These calculated values have been blurred a little, so none is exact

Q: What does approximate r2SCAN give for Au_int, q = -1 in HfO2 [P21/c] (monoclinic) (remark: The r2SCAN search in 96 sites also met a path whose top is at only about 1.6 eV)?
A: The migration barrier (within the (1 0 0) plane) is 2.16 eV.

Q: What does approximate HSE06 give for Sc on Hf's site next to Ta on Hf's site in HfZrO4 [Pc] (an ordered alloy)?
A: The fixed-charge binding energy (q = +1) is 0.19 eV.